Machine-learning estimates, not calculations

We ran ML-estimated r2SCAN+rVV10 on a film of FeNi₃ (111) [Pm3̄m] on WSi₂ (101) [I4/mmm] and found that its work of separation is 4.39 J/m².

When P6222 NbGe2(10-10) on C2/m Pt3Si(11-1) is calculated with ML-estimated r2SCAN+rVV10, the work of separation is 3.28 J/m².

When Im-3m W(100) on P-43m Cu3TaSe4(100) is calculated with ML-estimated r2SCAN+rVV10 (remark: this method failed a lab check: work of separation), the work of separation is 2.22 J/m².

When P-3m1 Sm2O2S(0001) on P63/mmc ScAl3C3(0001) is calculated with ML-estimated r2SCAN+rVV10, the work of separation is 1.47 J/m².